crystal  space group  system  method  remark  result
CuNi2TeO6  #1  -  ML-r2SCAN+U  -  CBM effective mass 7 m_e
CaZr0.25Sn0.75O3/Sr0.5Pb0.5Hf0.75Ge0.25O3 heterostructure, (001) orientation, at the in-plane lattice constant of Sr0.5Pb0.5Hf0.25Ti0.75O3  -  -  an ML model of a dielectric-dependent hybrid + spin-orbit coupling  this method failed a lab check  CBO (Sr0.5Pb0.5Hf0.75Ge0.25O3 relative to CaZr0.25Sn0.75O3) 0.0 eV
Ca  #229  isolated W impurity  ML-r²SCAN  -  enthalpy of solution from the pure element 2.3 eV
Ba2ScTaO6  #2  -  ML-r²SCAN  -  electronic contribution to the dielectric constant from r2SCAN 4.6
ScSb5Te7S2  C2/m  -  ML-r2SCAN+rVV10  -  hole effective mass mh* 0.27 m_e
SrMn2As2  P-3m1  Sr migration by the interstitial mechanism, charge: 2, path: the easiest  ML-r2SCAN on a learned potential's paths  -  migration energy barrier 0.9 eV
Al4Zn5Cd5Se15  R3m  -  ML-r²SCAN  -  electronic dielectric constant 6.2
C3SnO8  P2  -  ML-r²SCAN  -  static dielectric constant κ 6.0
a-Bi0.57Zr0.43O1.715  -  -  ML-r2SCAN+rVV10  a learned potential made the glass  mass density 7.3 g/cc
rhombohedral Al2O3 (01-12) covered by tetragonal SrWO4 (112)  -  -  ML-r2SCAN+rVV10 with HSE06 band edges  -  VBO (SrWO4 relative to Al2O3) -0.6 eV
PbZr0.5Hf0.5O3/LaScO3 heterostructure, (001) orientation, at the in-plane lattice constant of BaSnO3  -  -  an ML model of a dielectric-dependent hybrid + spin-orbit coupling  this method failed a lab check  VBO (PbZr0.5Hf0.5O3 relative to LaScO3) 0.8 eV
crystalline IrNi on amorphous HfO2  -  -  ML-r²SCAN  a learned potential made the glass; this method failed a lab check  metal gate effective work function 4.9 eV
crystalline Hf3TaN4/ZrO2 gate stack  -  -  ML-r²SCAN  a learned potential made the glass  ideal work of separation with unrelaxed surfaces 1.6 J m-2
Bi(0001) on Sr-ended SrHfO3(101) (orthorhombic perovskite structure)  -  -  ML-r2SCAN+rVV10 with HSE06 band edges  -  barrier height ΦBn 3.5 eV
RbK2ZnH5  #140  -  ML-HSE06  -  electronic dielectric constant 2.8
ordered Pd2Sb0.5As0.5  #36  (221)-oriented surface  ML-r²SCAN  -  surface formation energy 0.9 J m-2
a-Lu0.6Ta0.4O1.9  -  -  ML-r2SCAN+rVV10  a learned potential made the glass  Young's modulus 113 GPa
BiInSe3  #160  hydrogen in an interstitial position (H_i)  ML-r2SCAN+rVV10 with HSE06 band edges  further charges may be stable  trap level Et − Ev (+1/0) 1.2 eV
amorphous Si36Sc35Y25Al4 oxide  -  -  ML-r²SCAN  a learned potential made the glass  E_form -3.4 eV per atom
a-B0.79Ti0.11Al0.06Ba0.04O1.535  -  -  ML-r²SCAN  a learned potential made the glass  static k value 5.3
LaPdAgPt2  #129  -  ML-r²SCAN  -  bulk modulus B0 134 GPa
Pd15InB8  #8  neutral boron vacancy (V_B), B-rich  ML-r²SCAN  -  defect formation enthalpy ΔHf 0.2 eV
GdScV8Si6  #156  -  ML-r²SCAN  -  bulk resistivity at room temperature 63 μΩ·cm
Ba2MgP2  #143  (0001)-oriented surface, from the bulk band edges  ML-r2SCAN+rVV10  -  valence band maximum below the vacuum level 2.6 eV
Ba3PO2N2F  #15  -  ML-r²SCAN  -  hole effective mass mh* 3.0 m_e
Cu34Fe2O37  #38  -  ML-r²SCAN  -  predicted energy gap 0.5 eV
Fe5Co7  #12  (40-1)-oriented surface  ML-r²SCAN  -  work function 4.8 eV
La3NbO7  #2  -  ML-HSE06  -  electronic dielectric constant 4.3
antimonene monolayer/Zr (0001) interface  -  -  ML-r2SCAN+rVV10  -  work of separation without relaxation 2.4 J m-2
K2SrP2O6  C2/m  -  ML-r2SCANh  -  static dielectric constant κ 8
MgSi11C11  #156  -  ML-r²SCAN  -  bulk modulus B0 214 GPa
stannite Ag2ZnSiS4  -  (001)-oriented surface, from the bulk band edges  ML-r²SCAN  -  valence band maximum below the vacuum level 4.9 eV